cesium lutetium tungsten oxide (CsLuW2O8) (P2/c) by ML-DFT-r2SCAN → bulk modulus B 67 GPa
Ba2Dy2Ti4B4O17 (P-1) by ML-r2SCAN+U → bulk modulus B 126 GPa
La3Pd2Zn intermetallic (P-6m2) by ML-DFT-r2SCAN → bulk modulus B 58 GPa
Ba2Cr5S10 (P-1) by ML-DFT-r2SCAN → bulk modulus B 52 GPa